Rough figures, taken from calculations and perturbed at random.

[approximate HSE06 (Ansatz, unrelaxed)] The E_seg (bulk → site) for a-Ti0.50(Si,Ge)0.50/Si0.5Ge0.5 interface model 4 with P_Ge in plane 3 (site 4, first shell of 3 Ge and 1 Si) is -0.28 eV.
In the approximate HSE06 (VASP, unrelaxed) description of Ga for Si in plane 3 (site 1, with 3 Ge and 1 Si as neighbours) at a contact of amorphous Ti0.50(Si,Ge)0.50 on Si0.5Ge0.5, sample 4, the E_seg (bulk → site) is about -0.9 eV.
System: an amorphous Ti0.50(Si,Ge)0.50 contact on Si0.5Ge0.5 (sample 2) with the Ge atom at site 3 of layer 1 (coordinated to 3 Ti, 2 Ge and 1 Si) replaced by S; functional: approximate r²SCAN (VASP, relaxed, force limit: 0.01); E_seg (bulk → site): -1.89 eV.
In approximate r²SCAN (VASP, relaxed, cutoff ev: 500, datasets: semicore, spin orbit: False), the E_seg (bulk → site) associated with substitutional Sb on Si site 4 (1 Co and 4 Si neighbors) in layer 2 of the a-Co0.50Si0.50/Si interface (sample 2) is about -0.77 eV.
The approximate r²SCAN (Ansatz, on VASP's structure) functional places the E_seg (bulk → site) for Se for Ge in the film (site 7, with 4 Ti and 1 Ge as neighbours) at a contact of amorphous Ti0.50Ge0.50 on Ge, sample 2 at about -2.9 eV.
Density functional theory with approximate HSE06 (VASP, unrelaxed) puts the E_seg (bulk → site) for a-Ti0.50Si0.50/Si (wide contact sample 1, dopant: Ga_Si, plane 3, site 1, NN: 4 Si) at -1.10 eV.
The approximate HSE06+SOC data give the E_seg (bulk → site) for a-Hf0.50Si0.50/Si interface model 4 with S_Si in plane 3 (site 3, 4 Si in the first shell) as about -1.05 eV.
Checked the approximate r²SCAN (VASP, relaxed, spin orbit: False) E_seg (bulk → site) for the amorphous Ti0.50(Si,Ge)0.50 contact to Si0.5Ge0.5 with Ge replaced by Sb at film site 1 (neighbouring atoms 3 Ti, 1 Ge and 3 Si, sample 21) and got about -1.15 eV.
When P for Si in plane 5 (site 3, with 4 Si as neighbours) at a contact of amorphous Ti0.50Si0.50 on Si, wide sample 3 is treated with approximate HSE06+SOC, the E_seg (bulk → site) is about -0.26 eV.
